Properties predicted by machine learning for real and hypothetical materials:

- rhombohedral Mg$_{3}$RuO$_{6}$ [R3], Mg–Ru antisite pair, charge: 0: ML-r2SCAN formation energy of a pair of neighbouring anti-site defects 1.18 eV
- SiP10 [P-1], Si and P on each other's sites, charge: 0: ML-r2SCAN+rVV10 formation energy of a pair of neighbouring anti-site defects 1.09 eV
- orthorhombic Mo$_{2}$IrB$_{6}$ [Cmcm], Mo–Ir antisite pair, charge: 0: ML-r2SCAN formation energy of a pair of neighbouring anti-site defects 1.17 eV
- monoclinic CeHo$_{3}$S$_{6}$ [P2$_{1}$/m], Ce–S antisite pair, charge: 0: ML-r2SCAN+rVV10 formation energy of a pair of neighbouring anti-site defects 6.90 eV
- ScPdBi [F-43m], Bi and Sc on each other's sites, charge: 0: ML-r2SCAN formation energy of a pair of neighbouring anti-site defects 4.58 eV
- rhombohedral ZnCo$_{2}$O$_{4}$ [R$\bar{3}$m], Co–Zn antisite pair, charge: 0: ML-r2SCAN+U formation energy of a pair of neighbouring anti-site defects 0.59 eV
- C12H10BiCl3N2 [P-1], C and H on each other's sites, charge: 0: ML-r2SCAN+rVV10 formation energy of a pair of neighbouring anti-site defects 1.12 eV
- rhombohedral Zr$_{2}$In$_{4}$C$_{5}$ [R$\bar{3}$m], In–Zr antisite pair, charge: 0: ML-r2SCAN formation energy of a pair of neighbouring anti-site defects 2.46 eV
- tetragonal Ta$_{8}$Pt$_{2}$C$_{7}$ [P4/mmm], Ta–Pt antisite pair, charge: 0: ML-r2SCAN formation energy of a pair of neighbouring anti-site defects 2.51 eV
- monoclinic LaRh$_{2}$Au [P2$_{1}$/c], Au–Rh antisite pair, charge: 0: ML-r2SCAN formation energy of a pair of neighbouring anti-site defects 0.13 eV
- cubic Ca$_{6}$NbO$_{8}$ [Fm$\bar{3}$m], Ca–Nb antisite pair, charge: 0: ML-r2SCAN formation energy of a pair of neighbouring anti-site defects 1.96 eV
- orthorhombic ordered Mg$_{0.75}$Zn$_{0.25}$S [Pmn2$_{1}$], Zn–Mg antisite pair, charge: 0: ML-r2SCAN+rVV10 formation energy of a pair of neighbouring anti-site defects 0.06 eV
- hexagonal Ti$_{6}$FeAs$_{2}$ [P$\bar{6}$2m], As–Fe antisite pair, charge: 0: ML-r2SCAN formation energy of a pair of neighbouring anti-site defects 1.10 eV
- monoclinic ordered Zn$_{1.75}$Cd$_{0.25}$Si$_{3}$S$_{8}$ [P2$_{1}$/m], Si–Zn antisite pair, charge: 0: ML-r2SCAN formation energy of a pair of neighbouring anti-site defects 1.86 eV
- rhombohedral Y$_{2}$Ni$_{6}$B [R$\bar{3}$m], Ni–Y antisite pair, charge: 0: ML-r2SCAN formation energy of a pair of neighbouring anti-site defects 3.19 eV
- tetragonal NdBe$_{4}$Co$_{4}$Sb$_{12}$Rh$_{2}$ [I$\bar{4}$], Nd–Sb antisite pair, charge: 0: ML-r2SCAN formation energy of a pair of neighbouring anti-site defects 2.61 eV
- orthorhombic Rb$_{4}$HgCl$_{6}$ [Fdd2], Hg–Rb antisite pair, charge: 0: ML-r2SCAN+rVV10 formation energy of a pair of neighbouring anti-site defects 1.20 eV
- tetragonal In$_{2}$BiAs$_{3}$ [I$\bar{4}$m2], Bi–In antisite pair, charge: 0: ML-r2SCAN+rVV10 formation energy of a pair of neighbouring anti-site defects 0.56 eV
- Lu3GaSb4 [P-43m], Ga and Lu on each other's sites, charge: 0: ML-r2SCAN+rVV10 formation energy of a pair of neighbouring anti-site defects 1.54 eV
- monoclinic Ni$_{2}$DyNbO$_{6}$ [P2$_{1}$/c], Dy–Ni antisite pair, charge: 0: ML-r2SCAN formation energy of a pair of neighbouring anti-site defects 1.71 eV
- MgGeN2 [I-42d], Mg and Ge on each other's sites, charge: 0: ML-r2SCAN formation energy of a pair of neighbouring anti-site defects 2.52 eV
- monoclinic ordered Ga$_{0.5}$Al$_{1.5}$O$_{3}$ [C2/c], Al–Ga antisite pair, charge: 0: ML-r2SCAN formation energy of a pair of neighbouring anti-site defects -0.04 eV
- Hf2ON2 [P1], N and O on each other's sites, charge: 0: ML-r2SCAN formation energy of a pair of neighbouring anti-site defects -0.11 eV
- trigonal LaSc$_{3}$Cu$_{3}$WO$_{11}$ [P$\bar{3}$m1], Cu–Sc antisite pair, charge: 0: ML-r2SCAN formation energy of a pair of neighbouring anti-site defects 1.15 eV